A fitted model's guesses for possibly hypothetical materials (not first-principles results).

ML-HSE06 + SOC gives the junction between InxGa1−xAs (x = 0.4375) and AlxGa1−xAs (x = 0.8125), coherently strained to (001)-oriented GaAs (remark: this method failed a lab check) a hole barrier from In0.4375Ga0.5625As into Al0.8125Ga0.1875As of 0.62 eV.

ML-HSE06 + SOC predicts that the junction between In0.75Ga0.25As0.875Sb0.125 and GaSb, coherently strained to (001)-oriented InP (remark: this method failed a lab check) has a hole barrier from In0.75Ga0.25As0.875Sb0.125 into GaSb of -0.58 eV.

ML-HSE06 + SOC predicts that the junction between In0.6875Ga0.3125As0.5625Sb0.4375 and AlAs1−xSbx (x = 0.875), coherently strained to (001)-oriented GaSb (remark: this method failed a lab check) has a hole barrier from In0.6875Ga0.3125As0.5625Sb0.4375 into AlAs0.125Sb0.875 of 0.24 eV.

ML-HSE06 + SOC gives the junction between Ge1−xSnx (x = 0.0625) and Zn0.3125Cd0.625Mg0.0625S, coherently strained to (001)-oriented Si (remark: this method failed a lab check) a hole barrier from Ge0.9375Sn0.0625 into Zn0.3125Cd0.625Mg0.0625S of 2.18 eV.

ML-HSE06 + SOC gives Al0.4375Ga0.5625As0.4375Sb0.5625/In0.5Al0.5As0.125P0.875 on GaAs0.5625P0.4375(001) (remark: this method failed a lab check) a hole barrier from Al0.4375Ga0.5625As0.4375Sb0.5625 into In0.5Al0.5As0.125P0.875 of 1.25 eV.

ML-HSE06 + SOC predicts that GaAs0.9375Sb0.0625/In0.4375Al0.3125Ga0.25P on GaAs(001) (remark: this method failed a lab check) has a hole barrier from GaAs0.9375Sb0.0625 into In0.4375Al0.3125Ga0.25P of 0.77 eV.

ML-HSE06 + SOC gives the junction between In0.125Ga0.875As0.6875P0.3125 and AlP, coherently strained to (001)-oriented GaAs (remark: this method failed a lab check) a hole barrier from In0.125Ga0.875As0.6875P0.3125 into AlP of 0.81 eV.

ML-HSE06 + SOC gives Al0.5625Ga0.4375As0.8125P0.1875/AlAs0.8125Sb0.1875 on InP(001) (remark: this method failed a lab check) a hole barrier from Al0.5625Ga0.4375As0.8125P0.1875 into AlAs0.8125Sb0.1875 of 0.05 eV.

ML-HSE06 + SOC predicts that In0.4375Al0.1875Ga0.375As0.5Sb0.5/In0.0625Al0.9375As on InAs0.6875Sb0.3125(001) (remark: this method failed a lab check) has a hole barrier from In0.4375Al0.1875Ga0.375As0.5Sb0.5 into In0.0625Al0.9375As of 0.39 eV.

ML-HSE06 + SOC gives the junction between MgSe and MgS1−xSex (x = 0.75), coherently strained to (001)-oriented InP (remark: this method failed a lab check) a hole barrier from MgSe into MgS0.25Se0.75 of 0.08 eV.

ML-HSE06 + SOC gives the junction between Al0.5625Ga0.4375P0.25Sb0.75 and In0.4375Ga0.5625P0.5Sb0.5, coherently strained to (001)-oriented GaAs (remark: this method failed a lab check) a hole barrier from Al0.5625Ga0.4375P0.25Sb0.75 into In0.4375Ga0.5625P0.5Sb0.5 of 0.03 eV.

ML-HSE06 + SOC gives the junction between InxGa1−xAs (x = 0.3125) and Al0.75Ga0.25As0.9375Sb0.0625, coherently strained to (001)-oriented InP (remark: this method failed a lab check) a hole barrier from In0.3125Ga0.6875As into Al0.75Ga0.25As0.9375Sb0.0625 of 0.25 eV.

ML-HSE06 + SOC gives the junction between GaAs1−xSbx (x = 0.625) and AlAs0.125P0.375Sb0.5, coherently strained to (001)-oriented InP (remark: this method failed a lab check) a hole barrier from GaAs0.375Sb0.625 into AlAs0.125P0.375Sb0.5 of 0.67 eV.

ML-HSE06 + SOC gives the junction between Al0.5Ga0.5P0.8125Sb0.1875 and GaAs, coherently strained to (001)-oriented Hg0.3125Mg0.6875S (remark: this method failed a lab check) a hole barrier from Al0.5Ga0.5P0.8125Sb0.1875 into GaAs of -0.25 eV.

ML-HSE06 + SOC predicts that the junction between InAs and In0.25Al0.1875Ga0.5625Sb, coherently strained to (001)-oriented InP (remark: this method failed a lab check) has a hole barrier from InAs into In0.25Al0.1875Ga0.5625Sb of -0.73 eV.

ML-HSE06 + SOC gives the junction between In0.625Ga0.375As0.9375P0.0625 and CdxMg1−xSe (x = 0.5), coherently strained to (001)-oriented InP (remark: this method failed a lab check) a hole barrier from In0.625Ga0.375As0.9375P0.0625 into Cd0.5Mg0.5Se of 1.20 eV.

ML-HSE06 + SOC predicts that the junction between InxGa1−xSb (x = 0.1875) and In0.5625Al0.0625Ga0.375As0.5Sb0.5, coherently strained to (001)-oriented In0.75Al0.25As (remark: this method failed a lab check) has a hole barrier from In0.1875Ga0.8125Sb into In0.5625Al0.0625Ga0.375As0.5Sb0.5 of 0.36 eV.

ML-HSE06 + SOC gives the junction between Si1−xGex (x = 0.84375) and CdxMg1−xS (x = 0.25), coherently strained to (001)-oriented Si0.5Ge0.5 (remark: this method failed a lab check) a hole barrier from Si0.15625Ge0.84375 into Cd0.25Mg0.75S of 2.46 eV.

ML-HSE06 + SOC predicts that the junction between Ge1−xSnx (x = 0.125) and Si1−xGex (x = 0.46875), coherently strained to (001)-oriented Ge (remark: this method failed a lab check) has a hole barrier from Ge0.875Sn0.125 into Si0.53125Ge0.46875 of 0.56 eV.

ML-HSE06 + SOC gives the junction between In0.0625Al0.4375Ga0.5N and InxAl1−xN (x = 0.1875), coherently strained to (0001)-oriented GaN (remark: this method failed a lab check) a hole barrier from In0.0625Al0.4375Ga0.5N into In0.1875Al0.8125N of 0.05 eV.

ML-HSE06 + SOC predicts that the junction between InxGa1−xP (x = 0.9375) and In0.5Al0.5As0.75P0.25, coherently strained to (001)-oriented InP (remark: this method failed a lab check) has a hole barrier from In0.9375Ga0.0625P into In0.5Al0.5As0.75P0.25 of -0.10 eV.

ML-HSE06 + SOC gives the junction between HgxMg1−xTe (x = 0.125) and CdS1−xTex (x = 0.8125), coherently strained to (001)-oriented CdTe (remark: this method failed a lab check) a hole barrier from Hg0.125Mg0.875Te into CdS0.1875Te0.8125 of -0.42 eV.

ML-HSE06 + SOC predicts that the junction between GaSb and In0.3125Al0.125Ga0.5625Sb, coherently strained to (001)-oriented In0.75Ga0.25As (remark: this method failed a lab check) has a hole barrier from GaSb into In0.3125Al0.125Ga0.5625Sb of -0.07 eV.

ML-HSE06 + SOC gives the junction between GaAs1−xSbx (x = 0.5) and InxGa1−xP (x = 0.6875), coherently strained to (001)-oriented InP (remark: this method failed a lab check) a hole barrier from GaAs0.5Sb0.5 into In0.6875Ga0.3125P of 0.69 eV.

ML-HSE06 + SOC predicts that the junction between In0.125Ga0.875As0.9375P0.0625 and InxAl1−xP (x = 0.5625), coherently strained to (001)-oriented GaP (remark: this method failed a lab check) has a hole barrier from In0.125Ga0.875As0.9375P0.0625 into In0.5625Al0.4375P of 0.77 eV.

ML-HSE06 + SOC predicts that the junction between InxGa1−xN (x = 0.25) and In0.1875Al0.3125Ga0.5N, coherently strained to (0001)-oriented Al0.6875Ga0.3125N (remark: this method failed a lab check) has a hole barrier from In0.25Ga0.75N into In0.1875Al0.3125Ga0.5N of 0.31 eV.

ML-HSE06 + SOC gives the junction between In0.4375Ga0.5625As0.5625P0.4375 and Zn0.9375Mg0.0625S0.3125Se0.6875, coherently strained to (001)-oriented In0.375Ga0.625As (remark: this method failed a lab check) a hole barrier from In0.4375Ga0.5625As0.5625P0.4375 into Zn0.9375Mg0.0625S0.3125Se0.6875 of 0.75 eV.

ML-HSE06 + SOC gives the junction between AlxGa1−xN (x = 0.4375) and InN, coherently strained to (0001)-oriented Al0.5Ga0.5N (remark: this method failed a lab check) a hole barrier from Al0.4375Ga0.5625N into InN of -1.18 eV.

ML-HSE06 + SOC predicts that the junction between In0.375Ga0.625As0.6875Sb0.3125 and In0.625Al0.375P0.5Sb0.5, coherently strained to (001)-oriented InAs (remark: this method failed a lab check) has a hole barrier from In0.375Ga0.625As0.6875Sb0.3125 into In0.625Al0.375P0.5Sb0.5 of 0.30 eV.

ML-HSE06 + SOC gives the junction between GaAs1−xSbx (x = 0.75) and Al0.625Ga0.375As0.25Sb0.75, coherently strained to (001)-oriented In0.25Al0.75As (remark: this method failed a lab check) a hole barrier from GaAs0.25Sb0.75 into Al0.625Ga0.375As0.25Sb0.75 of 0.27 eV.

ML-HSE06 + SOC predicts that the junction between AlAs1−xPx (x = 0.375) and In0.1875Ga0.8125As0.1875P0.8125, coherently strained to (001)-oriented AlAs0.625P0.375 (remark: this method failed a lab check) has a hole barrier from AlAs0.625P0.375 into In0.1875Ga0.8125As0.1875P0.8125 of -0.37 eV.

ML-HSE06 + SOC gives In0.25Al0.1875Ga0.5625N/In0.125Al0.875N on Al0.5Ga0.5N(0001) (remark: this method failed a lab check) a hole barrier from In0.25Al0.1875Ga0.5625N into In0.125Al0.875N of 0.62 eV.